ML estimates for known or invented materials

crystal	space group	functional	refractive index along the c axis at 589 nm
orthorhombic AgSO$_{3}$F	Pbca, no. 61	ML-r2SCAN+rVV10 shifted to the HSE06 gap	1.7
orthorhombic K$_{2}$MnF$_{4}$	Pbam, no. 55	ML-r2SCAN+U shifted to the HSE06 gap	1.4
monoclinic FrRb$_{2}$Be$_{3}$As$_{3}$	P2/m, no. 10	ML-r2SCAN shifted to the HSE06 gap	2.7
tetragonal Cs$_{3}$O(PF$_{6}$)	P4/mbm, no. 127	ML-r2SCAN+rVV10 shifted to the HSE06 gap	1.5